Wherever a method is named below, the value is a machine-learned estimate of what it would give, not a calculation or measurement. Some random noise has been added.

Next is Co on Ge's site next to Sb on Ge's site in diamond-cubic Ge (Fd-3m), where surrogate HSE puts the binding energy (positive if they attract) (between neutral defects) at 1.5 eV.
For a substitutional S impurity next to a C interstitial defect in Si, the binding energy (positive if they attract) (between neutral defects) expected from surrogate HSE is 1.9 eV.
With the surrogate HSE functional, the capture energy (drop in energy on adding one neutral interstitial to the neutral cluster) for a cluster of two Zn substituted next to a vacancy in diamond-cubic Ge (Fd-3m) after capturing the Ti_i defect works out to 2.4 eV.
We consider C_i–Ca_Si in Si, for which the surrogate HSE binding energy Eb (neutral pair from neutral constituents, positive = bound) is about 2.4 eV.
The table lists the surrogate HSE trapping energy (energy released when the neutral cluster binds one more neutral interstitial) for a vacancy whose nearest neighbours include two Sn in Si-I after capturing interstitial hydrogen as 2.6 eV.
Entry for the F_Si-Co_i complex in diamond cubic elemental silicon: surrogate HSE binding energy Eb for neutral pair from neutral constituents (energy released on pairing) = 2.7 eV.
Surrogate HSE predicts the interstitial detachment energy (cost of moving the added interstitial far from the cluster, all species neutral) for a vacancy with two Bi on neighbouring lattice sites in silicon after capturing the gold interstitial to be about 4.02 eV.
Note that the surrogate HSE binding energy of the added interstitial for the W_i defect added to a vacant site bordered by three Al in substitutional positions in silicon (remark: all defects neutral) is about 2.9 eV.
Result for a single boron interstitial attached to a vacant site bordered by two Zn in substitutional positions in elemental silicon, surrogate HSE level, interstitial detachment energy (cost of moving the added interstitial far from the cluster, all species neutral): 4.5 eV.
Question: For the nickel interstitial added to a monovacancy with two Se substituted in its first shell in Ge, what is the capture energy (drop in energy on adding one neutral interstitial to the neutral cluster) in surrogate HSE? Answer: about 2.8 eV.
In the surrogate HSE description of the (Cu_i–Ga_Ge) defect complex in α-Ge, the Eb for neutral defects (> 0 is attractive) is 1.2 eV.
The surrogate HSE number for the pair binding energy (neutral defects, isolated defects minus complex) of the Sn_Si-Ptᵢ associate in diamond cubic silicon is about 0.1 eV.
Surrogate HSE trap binding energy (last interstitial only, all species neutral, positive if trapped) for the defect in diamond-cubic Ge (Fd-3m) made by adding the ruthenium interstitial to the vacancy-dopant cluster Si2V: 4.5 eV.
Going by surrogate HSE, the binding energy Eb (neutral pair from neutral constituents, energy cost of separating the pair) for a pair made of a nitrogen-on-silicon substitution and platinum in an interstitial position in zincblende SiGe (F-43m, #216, an ordered alloy) should be 1.0 eV.
The surrogate HSE functional places the interstitial trapping energy for interstitial nickel trapped by the vacancy-centred In3V cluster in diamond cubic Si (remark: all defects neutral) at 1.53 eV.
For the vacancy-centred AsTeV cluster in α-Ge, the total binding energy (neutral cluster relative to all its separate neutral parts, positive if bound) expected from surrogate HSE is about 4.0 eV.
In this work, the sequential binding energy (energy with which the preformed neutral cluster holds one further neutral interstitial) for an extra hafnium atom between lattice sites trapped by a vacancy whose nearest neighbours include three As in Si-I at the surrogate HSE level is about 2.3 eV.
